At the ML-DFT-r2SCAN level, Ga7Hf2N10Na (space group R3) shows an electronic dielectric constant of 5.61.
At the ML-DFT-r2SCAN level, AgGaSe2 (space group I-42d) shows an electronic contribution to the dielectric constant from r2SCAN of 7.85.
According to ML-DFT-r2SCAN, Bi3F59HY17 (space group Pm) has an electronic dielectric constant of 2.63.
According to ML-HSE06, on the structure from r²SCAN+rVV10, MoO6Sc3 (space group R-3) has a high-frequency dielectric constant (HSE06) of 4.50.
At the ML-DFT-r2SCAN level, GaInTe3 (space group Cc) shows an electronic dielectric constant of 9.4.
According to ML-DFT-r2SCAN, CaZn4O5 (space group P-6m2) has an electronic contribution to the dielectric constant from r2SCAN of 4.22.
According to ML-DFT-r2SCAN, SrCa3CdO5 (space group Aea2) has an electronic dielectric constant of 3.84.
According to ML-DFT-HSE06, Ga5Gd3O12 (space group Ia-3d) has an electronic dielectric constant of 3.75.
At the ML-DFT-r2SCAN level, LaNb3O9 (space group P21/m) shows an electronic dielectric constant of 5.33.
At the ML-DFT-HSE06 level, MoO3 (space group P63/mcm) shows an electronic dielectric constant of 5.74.
According to ML-DFT-r2SCAN, Mg5OSe4 (space group I-4m2) has an electronic contribution to the dielectric constant from r2SCAN of 4.19.
At the ML-HSEsol level, In4MgTe7 (space group C2) shows an electronic dielectric constant of 7.79.
At the ML-DFT-HSE06 level, Ba2O8Ru3 (space group C2/m) shows an electronic dielectric constant of 5.31.
At the ML-DFT-HSE06 level, MgN2Zn2 (space group P-3m1) shows an electronic dielectric constant of 6.64.
At the ML-DFT-r2SCAN level, ordered K1.5Rb0.5CeYTe4 (space group I4/m) shows an electronic contribution to the dielectric constant from r2SCAN of 5.53.
According to ML-DFT-r2SCAN, Ga4Al5Sb9 (space group Cmcm) has an electronic contribution to the dielectric constant from r2SCAN of 12.9.
According to ML-DFT-HSE06, GeLa3N3O2 (space group Fmm2) has an electronic dielectric constant of 6.03.
At the ML-DFT-HSE06 level, Cl2CsF (space group Pnma) shows an electronic dielectric constant of 2.62.
At the ML-DFT-HSE06 level, LiAc2(CN2)2F3 (space group P1) shows an electronic dielectric constant of 3.32.
According to ML-r²SCAN+U and HSE06, cubic B7BrNi3O13 boracite has an electronic dielectric constant of 3.38.
At the ML-DFT-r2SCAN level, MgMn3Zn8S12 (space group P3) shows an electronic contribution to the dielectric constant from r2SCAN of 5.34.
According to ML-DFT-HSE06, BK3S3 (space group P21/c) has an electronic dielectric constant of 3.16.
At the ML-DFT-HSE06 level, Cl5CrF3FrK4 (space group C2) shows an electronic dielectric constant of 2.36.
At the ML-DFT-r2SCAN level, MnIn2O4 (space group Fd-3m) shows an electronic contribution to the dielectric constant from r2SCAN of 4.16.
At the ML-r²SCAN+U and HSE06 level, Ba2MnO6Pd (space group R-3m) shows an electronic dielectric constant of 6.38.
At the ML-DFT-r2SCAN level, LiSrHfSbO6 (space group F-43m) shows an electronic contribution to the dielectric constant from r2SCAN of 3.80.
At the ML-DFT-r2SCAN level, Ni4Sc2Sn5Ti3Zn (space group Imm2) shows an electronic dielectric constant of 22.6.
At the ML-DFT-r2SCAN level, RbTlO2 (space group R-3m) shows an electronic dielectric constant of 4.71.
According to ML-r²SCAN+U and PBEsol+U, Cl6I6NiPbSc2 (space group R-3) has an electronic dielectric constant of 5.30.
At the ML-DFT-r2SCAN level, CsLaP4O12 (space group C2/c) shows an electronic dielectric constant of 2.59.
At the ML-DFT-HSE06 level, Bi2Ge3HO12Sb (space group Pmmn) shows an electronic dielectric constant of 3.84.
According to ML-DFT-HSE06, Ca2TaN3 (space group Cmce) has an electronic dielectric constant of 5.12.